Machine-learning estimates, not calculations

Compound	Theory	Remark	Interface separation energy [J/m2]
Po (100)/Mo2N (001) interface	surrogate r²SCAN+rVV10	-	1.68
BiCuS2 (001)/InP (100) interface	surrogate r²SCAN+rVV10	-	0.74
hexagonal NbN (10-12)/Ge (100) interface	surrogate r²SCAN+rVV10	this method failed a lab check: work of separation	2.68
Pt3Te4 (0001)/PbSb2O6 (10-11) interface	surrogate r²SCAN+rVV10	this method failed a lab check: work of separation	0.39
In (101)/GeSe (100) interface	surrogate r²SCAN+rVV10	this method failed a lab check: work of separation	0.56
P6/mmm LaGa2(0001) on P63/mmc Cd(0001)	surrogate r²SCAN+rVV10	-	1.64
TiGa3 (112)/RbI (100) interface	surrogate r²SCAN+rVV10	this method failed a lab check: work of separation	0.5
Sb2Se3 (100)/CoAsS (120) interface	surrogate r²SCAN+rVV10	-	0.62